Machine-learning estimates, not calculations

{"formula": "Sc2C (01-11) [P-3m1] deposited on CsBr (110) [Pm-3m]", "xc": "ML-r²SCAN+rVV10", "remark": "this method failed a lab check: work of separation", "work of separation [J/m2]": 0.7}
{"formula": "V3Sb (100) [Pm-3n] deposited on MoO3 (100) [Pnma]", "xc": "ML-r²SCAN+rVV10", "remark": "this method failed a lab check: work of separation", "work of separation [J/m2]": 2.6}
{"formula": "Fd-3m Co3O4(110) on Cmc21 Sr2Nb2O7(010)", "xc": "ML-r²SCAN+rVV10", "work of separation [J/m2]": 1.2}
{"formula": "AuZn (110) [Pm-3m] deposited on ZnF2 (110) [P42/mnm]", "xc": "ML-r²SCAN+rVV10", "remark": "this method failed a lab check: work of separation", "work of separation [J/m2]": 0.6}
{"formula": "Ta5Si3 (110) [I4/mcm] deposited on Fe (110) [Im-3m]", "xc": "ML-r²SCAN+rVV10", "work of separation [J/m2]": 4.4}
{"formula": "I4/mcm Ta2Si(101) on Im-3m Li(100)", "xc": "ML-r²SCAN+rVV10", "work of separation [J/m2]": 2.2}
{"formula": "CrO2 (101) [P42/mnm] deposited on SrHg (110) [Pm-3m]", "xc": "ML-r²SCAN+rVV10", "work of separation [J/m2]": 2.5}
{"formula": "Zr (0001)/rock salt-type NaCl (001) stack", "xc": "ML-r²SCAN+rVV10", "remark": "this method failed a lab check: a work of adhesion's change between two substrates", "work of separation [J/m2]": 0.6}